Estimated by a model fitted to DFT

When MAX-phase Ti2GaN (0001) grown on cubic HoTl (110) is calculated with ML-r²SCAN+rVV10, the work of separation is 3.16 J/m². We ran ML-r²SCAN+rVV10 on Fm-3m VN(100) on I4/mcm RbN3(112) (remark: this method failed a lab check: work of separation) and found that its work of separation is 0.63 J/m². When I-42d SiO2(110) on P21 HfZrO4(001) [ferroelectric hafnia (100)] is calculated with ML-r²SCAN+rVV10, the work of separation is 2.98 J/m². When rhombohedral Pd20Te7 (11-20) grown on WC-type ZrTe (10-11) is calculated with ML-r²SCAN+rVV10, the work of separation is 2.45 J/m². We ran ML-r²SCAN+rVV10 on orthorhombic W2C (101) grown on cubic ZrO2 (111) (remark: this method failed a lab check: work of separation) and found that its work of separation is 1.98 J/m². We ran ML-r²SCAN+rVV10 on an Al (001) coating on LiCl (001) (rock salt type) (remark: this method failed a lab check: a work of adhesion's change between two substrates) and found that its work of separation is 0.24 J/m². When post-perovskite CaPtO3 (010) grown on zircon-type YVO4 (100) is calculated with ML-r²SCAN+rVV10, the work of separation is 1.18 J/m². We ran ML-r²SCAN+rVV10 on tetragonal Nb4O5 (101) grown on orthorhombic AgCuS (100) (remark: this method failed a lab check: work of separation) and found that its work of separation is 1.82 J/m². When TaN (11-20) [P-6m2] grown on tetragonal BaSe3 (101) is calculated with ML-r²SCAN+rVV10 (remark: this method failed a lab check: work of separation), the work of separation is 2.67 J/m². When P63/mmc Ti(0001) on Pmmn TaNi3(001) is calculated with ML-r²SCAN+rVV10, the work of separation is 5.23 J/m². We ran ML-r²SCAN+rVV10 on fcc Pd (110) grown on tetragonal TlInSe2 (211) (remark: this method failed a lab check: work of separation) and found that its work of separation is 2.03 J/m². We ran ML-r²SCAN+rVV10 on tetragonal Sr4P2O (001) grown on half-Heusler YPtSb (100) and found that its work of separation is 1.41 J/m². When a Ru (0001) coating on N-terminated Ti3AlN (111) (antiperovskite type) is calculated with ML-r²SCAN+rVV10 (remark: this method has passed no lab check, and failed one on pairs that react), the work of separation is 4.51 J/m². We ran ML-r²SCAN+rVV10 on Fm-3m YPo(100) on Fd-3m Pd13Te3(100) and found that its work of separation is 2.52 J/m². We ran ML-r²SCAN+rVV10 on C2/m CoGe(001) on Fm-3m SrS(100) (remark: this method failed a lab check: work of separation) and found that its work of separation is 1.34 J/m². We ran ML-r²SCAN+rVV10 on tetragonal TiGa3 (001) grown on monoclinic NbTe2 (20-1) and found that its work of separation is 1.3 J/m².